monoclinic C₆H₄O₂NI in P2₁ | ML-r2SCAN+rVV10 | phonon free energy at 200 K: 167.1 meV/atom
hexagonal Ir₃ZnMn₂ in P6̄m2 | ML-r2SCAN meta-GGA | absorptive part of the interband relative permittivity at 1 eV: 46.0
AlNb2Te6 in Cmm2 | ML-r2SCAN+rVV10 | mean atomic volume: 28.7 A^3/atom
Na2Zn3CuHg2F14 in Pm | ML-r2SCAN shifted to the HSE06 gap | ideal solar cell efficiency for a 0.5 μm thick absorber with direct absorption only: 0.0 %
hexagonal Ca₄YTi₃N₁₆ in P6̄ | ML-r2SCAN meta-GGA | cohesive energy E_c: 5.28 eV per atom
R-3m PdCoO2(0001) on I-42d CuPN2(110) | ML-r2SCAN+rVV10 with HSE06 band edges (remark: this method failed a lab check) | p-SBH: 1.20 eV
K2SnF6 in P42/mnm | ML-r2SCAN meta-GGA | in-plane (ab) electron effective mass: 0.74 m₀
CaCrPdAg in F-43m | ML-r2SCAN meta-GGA | spectral reflectance R(λ) at 550 nm: 56.0 %
Ni4GaAl3 in R3 | ML-r2SCAN meta-GGA | minimum reflectance of the dip: 44.8 %
orthorhombic La₃Ge in Pnma, neutral Ge-site vacancy, under germanium-rich conditions | ML-r2SCAN meta-GGA | formation energy of the unrelaxed defect: 3.25 eV
Fm3̄m Al(110)/Pmc2₁ ScAlN₂(010) [wurtzite (10-10)], lattice match 2 | ML-r2SCAN+rVV10 | interfacial dipole shift: 2.34 eV
orthorhombic MgICl in Pna2₁ | ML-HSE06+D3 | mean atomic volume: 28.5 A^3/atom